# Machine-learning estimates for materials that may not exist

ML-r2SCAN predicts that α-W2La2O9 has a cohesive energy with spin-orbit coupling of 6.72 eV/atom.
ML-r2SCAN gives orthorhombic AgRb3Si4 (Pmmn) a cohesive energy with spin-orbit coupling of 3.06 eV/atom.
ML-r2SCAN+rVV10 gives K2RbAg3Rh2Cl12 (P21) a cohesive energy with spin-orbit coupling of 3.21 eV/atom.
ML-r2SCAN+rVV10 gives hexagonal Bi3In6Er3Ca6Sb2 (P-6m2) a cohesive energy with spin-orbit coupling of 3.45 eV/atom.
ML-r2SCAN gives MgSc2Ti3Te6 (R3m) a cohesive energy with spin-orbit coupling of 3.98 eV/atom.
ML-r2SCAN predicts that tetragonal Sn2TiV (I4_1md) has a cohesive energy with spin-orbit coupling of 4.01 eV/atom.
ML-r2SCAN predicts that Mg3PdO2(BO3)2 (C2/m) has a cohesive energy with spin-orbit coupling of 5.51 eV/atom.
ML-r2SCAN predicts that monoclinic SnCrLiS4 (Pm) has a cohesive energy with spin-orbit coupling of 3.75 eV/atom.
ML-r2SCAN predicts that Ti9Zn6InPd2W (C2221) has a cohesive energy with spin-orbit coupling of 3.90 eV/atom.
ML-r2SCAN+rVV10 gives monoclinic CuB13H8AuO (C2) a cohesive energy with spin-orbit coupling of 4.88 eV/atom.
ML-r2SCAN predicts that hexagonal AlPtLu (P-62m) has a cohesive energy with spin-orbit coupling of 5.51 eV/atom.
ML-r2SCAN+rVV10 predicts that monoclinic Ho5SiSe5 (C2/m) has a cohesive energy with spin-orbit coupling of 5.52 eV/atom.
ML-r2SCAN+rVV10 predicts that orthorhombic NbEu3As3O (Pnma) has a cohesive energy with spin-orbit coupling of 5.01 eV/atom.
ML-r2SCAN+rVV10 gives monoclinic La4SbPdTe2 (P2/m) a cohesive energy with spin-orbit coupling of 5.03 eV/atom.
ML-r2SCAN+rVV10 gives Y7AuSe5 (Cmcm) a cohesive energy with spin-orbit coupling of 5.41 eV/atom.
ML-r2SCAN gives cubic IrTiOGe (F-43m) a cohesive energy with spin-orbit coupling of 5.70 eV/atom.
ML-r2SCAN predicts that monoclinic In4La3Ge2 (C2/m) has a cohesive energy with spin-orbit coupling of 3.85 eV/atom.
ML-r2SCAN+rVV10 gives Na3K3MgCl8 (R-3m) a cohesive energy with spin-orbit coupling of 3.41 eV/atom.
ML-r2SCAN gives hexagonal Cu9PtCa (P6_3/mmc) a cohesive energy with spin-orbit coupling of 3.95 eV/atom.
ML-r2SCAN gives monoclinic PtRhCa4 (C2/c) a cohesive energy with spin-orbit coupling of 3.66 eV/atom.
ML-r2SCAN predicts that orthorhombic Ga5PtAuTb (Imm2) has a cohesive energy with spin-orbit coupling of 3.89 eV/atom.
ML-r2SCAN predicts that orthorhombic SnCo2Sr2 (Cmmm) has a cohesive energy with spin-orbit coupling of 3.32 eV/atom.
ML-r2SCAN+rVV10 predicts that monoclinic CrNaP2S6 (P2_1/c) has a cohesive energy with spin-orbit coupling of 3.73 eV/atom.
ML-r2SCAN+rVV10 predicts that orthorhombic PbAg2GeS4 (I222) has a cohesive energy with spin-orbit coupling of 3.39 eV/atom.